Machine-learning estimates for real and hypothetical materials (not first-principles results)

[ML-DFT-HSE06] LiGdTe2 in R-3m: estimated E_g = 1.5 eV
[ML-DFT-HSE06] Li3CuO2F2 in C2/m: estimated E_g = 2.7 eV
[ML-DFT-HSE06] Cu2SrV2O8 in C2/m: estimated E_g = 3.7 eV
[ML-DFT-HSE06] CsRhSe2 in No. 63: estimated E_g = 1.4 eV
[ML-DFT-HSE06] Ge3O12WY2 in No. 167: estimated E_g = 4.5 eV
[ML-DFT-HSE06] CuGa2Se4Ti in No. 160: estimated E_g = 0.1 eV
[ML-DFT-HSE06] Li2NiO17V6 in No. 160: estimated E_g = 2.9 eV
[ML-DD-r2SCANH] CsF6Rb2Tm in No. 87 (remark: 4f levels left out): estimated E_g = 11.0 eV
[ML-DFT-HSE06] Ba10V6O25 in P-6: estimated E_g = 3.6 eV
[ML-DFT-HSE06] AuBa8Mn15Sb16 in No. 8: estimated E_g = 0.2 eV
[ML-DFT-HSE06] As6CrCu3O16 in No. 189: estimated E_g = 2.8 eV
[ML-DFT-HSE06] Au2Ca2Cl9I in No. 33: estimated E_g = 2.3 eV
[ML-DFT-HSE06] Ba2MgSe5Zr in No. 7: estimated E_g = 1.2 eV
[ML-DFT-HSE06] Rb3TlIn2O6 in C2/m: estimated E_g = 2.9 eV
[ML-DFT-HSE06] Al4Ge6Ir3O21 in No. 58: estimated E_g = 1.9 eV
[ML-DFT-HSE06] Ag8Br8Cd3HgS3Se in No. 12: estimated E_g = 1.7 eV
[ML-DFT-HSE06] Ag7Ge4LiS8Se4 in No. 1: estimated E_g = 1.8 eV
[ML-DFT-HSE06] Al15O32RuZn8 in No. 166: estimated E_g = 2.5 eV
[ML-DFT-HSE06] Ga10Os2SiSm15 in No. 139 (remark: 4f levels left out): estimated E_g = 0.0 eV
[ML-DFT-HSE06] CdCl6SnTl2 in No. 148: estimated E_g = 3.0 eV
[ML-DFT-HSE06] F18Pb3Y4 in No. 114: estimated E_g = 6.7 eV
[ML-DFT-HSE06] MoO5Y2 in No. 12: estimated E_g = 1.4 eV
[ML-DFT-HSE06] Ag2NbTe4 in No. 12: estimated E_g = 0.0 eV
[ML-G0W0 with spin-orbit coupling] Al8CaO16Sr3 in No. 2: estimated E_g = 7.1 eV
[ML-DFT-HSE06] AgCl5In4 in No. 71: estimated E_g = 1.8 eV
[ML-DFT-HSE06] Ba2O6PtPu in No. 12: estimated E_g = 2.1 eV
[ML-GW (G₀W₀@r2SCAN)] Cl12SbTaTl3 in No. 65: estimated E_g = 1.9 eV
[ML-DFT-HSE06] As3Ba3In in No. 64: estimated E_g = 1.2 eV
[ML-DFT-HSE06] BaBi5Ni2Sm5 in No. 139 (remark: 4f levels left out): estimated E_g = 0.0 eV
[ML-DFT-HSE06] BaCaH3NaS in No. 129: estimated E_g = 3.3 eV
[ML-DFT-HSE06] Ge3N2Sc10Si3 in No. 1: estimated E_g = 0.0 eV
[ML-DFT-HSE06] MgTiGe3O9 in R-3: estimated E_g = 4.6 eV